# Estimates from a network trained on simulations for materials that may not exist (not calculations)

amorphous Hf72Sr28 oxynitride with 35% N was studied in ML-r²SCAN with HSE06's shift (remark: a learned potential made the glass; this method failed a lab check), where its estimated E_Tauc equals 3.54 eV. amorphous Ag20Se61Te19 was studied in ML-r²SCAN with HSE06's shift (remark: a learned potential made the glass; this method failed a lab check), where its estimated E_Tauc equals 0.58 eV.